Surrogate-model predictions

ZnTe in F-43m, Hf on Zn's site next to Ni on Zn's site; surrogate HSE06; binding energy (positive if they attract) (Hf_Zn(+2) + Ni_Zn(-1) → Hf_Zn–Ni_Zn(+1)): 0.58 eV
rutile germania in P4_2/mnm, complex formed by a Si substitutional on Ge and K in an interstitial position; ML-HSE06; binding energy (positive if they attract) (between neutral defects): 0.13 eV
wurtzite aluminum nitride in P6_3mc, complex formed by a Ge substitutional on Al and Na in an interstitial position; ML-HSE06; binding energy (positive if they attract) (Ge_Al(-1) + Na_i(+1) → Ge_Al–Na_i(0)): 1.12 eV
indium(III) oxide (In2O3) in Ia-3, migration of the Zr interstitial, bixbyite, q = +2; surrogate r²SCAN; migration barrier: 1.87 eV